Surrogate-model predictions

Q: What does ML-predicted HSE give for a defect pair of a native O interstitial and an Y dopant on a Zr site in monoclinic HfZrO4 [Pc] (ordered alloy)?
A: The pairing energy (Y_{Zr}′ + O_{i}^{••} -> (Y_{Zr}-O_{i})^{•}, energy released on pairing) is 0.69 eV.